ML-DFT-r2SCAN gives Hf2Mg3Si4O15 (C2/c, no. 15) a phonon contribution to the static permittivity of 6. ML-PBEsol+U predicts that the calcium vanadium sulfide CaV3S7 (Pnma, no. 62) has a phonon contribution to the static permittivity of 3.4.